Estimated by a model fitted to DFT

Ag(110) with a TaAs2(10-1) overlayer
functional: ML-predicted r2SCAN+rVV10
ideal work of separation (W_sep): 1.43 J/m2

FeRh(100) with an Ag3Sn(001) overlayer
functional: ML-predicted r2SCAN+rVV10
ideal work of separation (W_sep): 2.84 J/m2

Re(0001) with a Bi3Se4(0001) overlayer
functional: ML-predicted r2SCAN+rVV10
ideal work of separation (W_sep): 2.35 J/m2

CaCO3(0001) with an Au(111) overlayer
functional: ML-predicted r2SCAN+rVV10
remark: this method failed a lab check: work of separation
ideal work of separation (W_sep): 0.54 J/m2

LaGaO3(110) with a Tm2O2S(0001) overlayer
functional: ML-predicted r2SCAN+rVV10
ideal work of separation (W_sep): 1.05 J/m2

hexagonal ZnS(10-10) [4H polytype] with a ZnSe(100) overlayer
functional: ML-predicted r2SCAN+rVV10
ideal work of separation (W_sep): 0.59 J/m2

Pd5B2(100) with a Sb(0001) overlayer
functional: ML-predicted r2SCAN+rVV10
ideal work of separation (W_sep): 1.7 J/m2

monoclinic BiVO4(010) with an AgYTe2(001) overlayer
functional: ML-predicted r2SCAN+rVV10
ideal work of separation (W_sep): 0.95 J/m2

Pm-3n Nb3Au(100) on I4/mmm Ca4Bi2O(001)
functional: ML-predicted r2SCAN+rVV10
remark: this method failed a lab check: work of separation
ideal work of separation (W_sep): 1.39 J/m2

Ag2SO4(011) with a MnSb(10-10) overlayer
functional: ML-predicted r2SCAN+rVV10
remark: this method failed a lab check: work of separation
ideal work of separation (W_sep): 0.99 J/m2

Sc(0001) on HfC(110) (rock salt structure)
functional: ML-predicted r2SCAN+rVV10
remark: this method has passed no lab check, and failed one on pairs that react
separation work: 4.59 J/m2

Y2C(0001) with an Ir3Si4(100) overlayer
functional: ML-predicted r2SCAN+rVV10
ideal work of separation (W_sep): 3.12 J/m2

P63/mcm Zr5Al3C(10-10) on I-42d ZnSnAs2(110)
functional: ML-predicted r2SCAN+rVV10
remark: this method failed a lab check: work of separation
ideal work of separation (W_sep): 2.3 J/m2

BiO2(001) with a Ru(10-10) overlayer
functional: ML-predicted r2SCAN+rVV10
remark: this method failed a lab check: work of separation
ideal work of separation (W_sep): 2.89 J/m2

Fm-3m LuS(100) on P63/mmc Li3As(0001)
functional: ML-predicted r2SCAN+rVV10
remark: this method failed a lab check: work of separation
ideal work of separation (W_sep): 0.76 J/m2

Sc(0001) on SiC(110) (zinc blende structure)
functional: ML-predicted r2SCAN+rVV10
remark: this method failed its lab check
separation work: 4.06 J/m2